# Estimates from a network trained on simulations for possibly hypothetical materials (not first-principles results)

Compound & Symmetry & System & Theory & Remark & Result \\
\hline
Rh2ZnIn & Fm-3m & - & ML-DFT (r2SCAN) & - & shear modulus 81 GPa \\
crystalline Ti3Os/Al2O3 interface, interfacial oxygen 7 nm⁻² & - & - & ML-DFT (r2SCAN) & a learned potential made the glass & unrelaxed work of separation 2.90 J/m² \\
Ba2MgB6O12 & P-1, triclinic & - & ML-DFT (r2SCAN) & - & static permittivity 7.0 \\
BeCl2 & Ibam & O on Cl's site, in the growth that favours it most & ML-r2SCAN+rVV10 with HSE06 band edges & further charges may be stable & formation energy with Fermi level in mid gap 1.88 eV \\
glassy tantalum silicon boron oxide (Si/(Ta+Si+B) = 0.11, B/(Ta+Si+B) = 0.08) & - & - & ML-DFT (r2SCAN) & a learned potential made the glass & static dielectric constant 15.1 \\
KC4O2F2 & P2/c & O and F on each other's sites, charge: 0 & ML-r2SCAN+rVV10 & - & energy to exchange two nearby atoms 0.48 eV \\
Cs2Zn2Si8O19 & C2, monoclinic & at 300 K & ML-DFT (r2SCAN) & - & isotopically pure lattice thermal conductivity 1.42 W/(m K) \\
Lu2O2(SiN2) & P-3m1 & (10-11) surface & ML-DFT (r2SCAN) & - & ionization energy 4.70 eV \\
ZrP2S6 & Fdd2, orthorhombic & - & ML-r2SCAN and r2SCAN+rVV10 & - & electronic permittivity 4.89 \\
melt-quenched amorphous Co–Ta–B (63 at.% Co, 10 at.% Ta and 27 at.% B) & - & - & ML-DFT (r2SCAN) & a learned potential made the glass; the modulus is about 15% above a fully relaxed glass's & Young's modulus 208 GPa \\
VB2(10-12) on a CaNb2O4(010) substrate & - & - & ML-r2SCAN+rVV10 with HSE06 band edges & this method failed a lab check & electron barrier 1.92 eV \\
Ti7MnAl33Co3 & Cmcm, orthorhombic & - & ML-DFT (r2SCAN) & - & bulk modulus 116 GPa \\
SmLuO3 & P63cm, hexagonal & - & ML-DFT (r2SCAN) & - & static permittivity 14.0 \\
glassy GaSnZnOx (Ga:Sn:Zn = 49:28:23) & - & - & ML-r2SCAN+rVV10 & a learned potential made the glass & formation energy -1.84 eV/atom \\
glassy Si–Sb–S (10 at.% Si, 12 at.% Sb and 78 at.% S) & - & - & ML-r2SCAN+D3 & a learned potential made the glass & formation energy -0.19 eV/atom \\
La3Lu3WO12 & R-3, rhombohedral & (21-34)-oriented surface, from the bulk band edges & ML-DFT (r2SCAN) & - & ionization energy 5.58 eV \\
Mg2CdSSe2 & P3112, trigonal & - & ML-r2SCAN+rVV10 & - & mean electron mass 0.240 m_e \\
β-Al1.25In0.5Ga0.25O3/β-(AlxGa1−x)2O3 (x = 0.75) heterostructure, coherently strained to (010)-oriented β-Ga2O3 & - & - & an ML model of a dielectric-dependent hybrid+SOC & this method failed a lab check & hole barrier from the first layer into the second -0.02 eV \\
brownmillerite Ca2Al2O5 & - & thulium incorporated on the calcium sublattice (TmCa), in the growth that favours it most & ML-r2SCAN with HSE06 band edges & further charges may be stable & formation energy with Fermi level in mid gap -0.55 eV \\
Ba4FeWO8 & P1 & at 300 K & ML-r2SCAN+U & - & isotopically pure lattice thermal conductivity 2.29 W/(m K) \\
GaTaO4 & P21/c, monoclinic & at 300 K & ML-DFT (r2SCAN) & - & isotopically pure lattice thermal conductivity 6.4 W/(m K) \\
BiGaO3/YxBi1−xGaO3 (x = 0.5) heterostructure, coherently strained to (001)-oriented Ba0.5Pb0.5TiO3 & - & - & an ML model of a dielectric-dependent hybrid+SOC & this method failed a lab check & electron barrier from the first layer into the second 1.08 eV \\
CuO & P4/nmm, tetragonal & oxygen vacancy (V_{O}) diffusion, ion charge: -2, path: the easiest & ML-HSE06 on a learned potential's paths & - & migration barrier 1.11 eV \\
Ag5CdCl12 & P-1, triclinic & - & ML-r2SCAN+rVV10 & - & mean electron mass 17.0 m_e \\
Y5In3O12 & Im-3m, cubic & - & ML-hybrid DFT (HSE06) & - & predicted band gap 3.56 eV \\
NaAlCr2O8 & C2/m, monoclinic & - & ML-hybrid DFT (HSE06) & - & predicted band gap 3.57 eV \\
amorphous Si64Mg18Y18 oxide & - & - & ML-DFT (r2SCAN) & a learned potential made the glass & formation energy -3.08 eV/atom \\
Sr3InRhO6 & R-3c, rhombohedral & sodium incorporated on the rhodium sublattice (NaRh), in the growth that favours it most & ML-r2SCAN with HSE06 band edges & further charges may be stable & formation energy with Fermi level in mid gap 0.38 eV \\
Cd5Se4O & P3m1, trigonal & - & ML-HSE06 with spin-orbit coupling where it matters, averaged at 300 K, over all directions & - & mean hole mass in HSE06 0.95 mₑ \\
GaAs(110)/LaSi interface & - & - & ML-DFT (r2SCAN) & - & interface energy -0.75 J/m² \\
Ca9Si3Ge3Bi4P & P1, triclinic & - & ML-r2SCAN+rVV10 & without LO-TO splitting & top optical phonon 430 cm-1 \\
NaSrP3O9·3H2O & P-1, triclinic & (011)-oriented surface, from the bulk band edges & ML-hybrid DFT (HSE06) & - & ionization energy 8.54 eV \\